Machine-learning estimates, not calculations

| Compound | Symmetry | System | Method | Remark | Result |
|---|---|---|---|---|---|
| ZB InP | - | Cu-on-In substitution and the V_P defect side by side | ML-predicted HSE06 | - | binding energy associated with Cu_In(-2) + v_P(+1) → Cu_In–v_P(-1) 1.31 eV |
| rutile GeO2 | P42/mnm | interstitial Cu paired with Lu occupying one Ge site at nearest-neighbour distance | ML-HSE06 | - | stabilization energy of the pair in Lu_Ge(-1) + Cu_i(+1) → Lu_Ge–Cu_i(0) 0.71 eV |
| Co | P63/mmc | As_Co-V_Co pair, hcp | ML-estimated r2SCAN | - | kinetic barrier to long-range diffusion 0.79 eV |
| zinc-blende GaSb | F-43m | In-on-Ga substitution paired with one Cd atom in place of a host Ga atom at nearest-neighbour distance | surrogate HSE06 | - | binding energy when E_F lies at the conduction band's bottom -0.04 eV |
| monoclinic ZrO2 | - | nearest-neighbor pair of W replacing a Zr atom and Fe at a Zr site | ML-estimated HSE06 | shallow levels aren't counted | transition level above valence band (-1/-2) 3.99 eV |
| 2H-WSe2 | P63/mmc | Ga on W's site next to Mg on W's site | ML-HSE06 | - | binding energy, neutral complex from neutral partners 0.92 eV |
| hexagonal La2O3 | - | nearest-neighbor pair of N replacing an O atom and Br at an O site | ML-estimated HSE06 | - | defect-pair binding energy for Br_O(+1) + N_O(+5) → Br_O–N_O(+6) 0.08 eV |
| InGaZnO4 | P2/m | Sc on the In sublattice immediately neighbouring the Nb_In substitutional defect, an ordered alloy | surrogate HSE06 | - | fixed-charge binding energy (q = +2) 0.17 eV |
| 2H-MoS2 | - | B at a site normally held by Mo directly beside one W atom in place of a host Mo atom | estimated HSE06 | - | charge-neutral pair binding energy -0.03 eV |
| wurtzite AlN | - | Na substituting for Al and one Ge atom in place of a host Al atom on neighbouring sites | estimated HSE06 | shallow levels aren't counted | transition level above valence band (+1/0) 0.76 eV |
| rutile SnO2 | - | single Li interstitial with Mg at a site normally held by Sn as its nearest neighbour | ML-estimated HSE06 | shallow levels aren't counted | +1/0 thermodynamic level (from VBM) 0.57 eV |
| CdTe | F-43m | Nb on interstitial sites with charge +1, zinc-blende | ML-r2SCAN | - | long-range migration barrier 0.96 eV |
| monoclinic HfO2 | P21/c | Br in place of one O atom paired with a Hf vacancy | estimated HSE06 | shallow levels aren't counted | transition level below conduction band (+1/-1) 3.95 eV |
| cubic BN | - | nearest-neighbor pair of Ta substituting for B and S on the N site | ML-HSE06 | - | complex binding energy with E_F at the valence band's top -1.88 eV |
| 4H-SiC | - | B on the C sublattice paired with Sr on the Si sublattice at nearest-neighbour distance | estimated HSE06 | - | complex binding energy for total charge +3 1.96 eV |
| tungstenite (WS2) | P63/mmc | O_S substitution paired with an iron interstitial | ML-HSE06 | - | binding energy of the complex formed via O_S(0) + Fe_i(+1) → O_S–Fe_i(+1) 0.09 eV |